Estimates for ideal, clean interfaces

Calculations on Cu(001) on LiF(001) (rock salt structure) with estimated r²SCAN+rVV10 (remark: this method failed a lab check: a work of adhesion's change between two substrates) yield a W_sep of 0.37 J/m2.
Calculations on TiPtGe(100) with a TaN(101̄0) [P6̄m2] overlayer with estimated r²SCAN+rVV10 (remark: this method failed a lab check: work of separation) yield a W_sep of 2.56 J/m2.
With estimated r²SCAN+rVV10, we obtain for Im-3m Nb(110) on I-42d ZnSnP2(110) (remark: this method failed a lab check: work of separation) a W_sep of 2.85 J/m2.
With estimated r²SCAN+rVV10, we obtain for Fm-3m KI(110) on Pnma ScAlO3(100) a W_sep of 0.8 J/m2.
With estimated r²SCAN+rVV10, we obtain for P4/mmm CuAu(110) on P6/mmm MgB2(0001) a W_sep of 3.18 J/m2.
Calculations on Ge(111) with a LaSn₃(100) overlayer with estimated r²SCAN+rVV10 (remark: this method failed a lab check: work of separation) yield a W_sep of 1.85 J/m2.
With estimated r²SCAN+rVV10, we obtain for Y₂Si₂O₇(110) with a Co₂AlSi₂(0001) overlayer (remark: this method failed a lab check: work of separation) a W_sep of 1.08 J/m2.
With estimated r²SCAN+rVV10, we obtain for BaSiO₃(001) with a MgAu(110) overlayer (remark: this method failed a lab check: work of separation) a W_sep of 1.07 J/m2.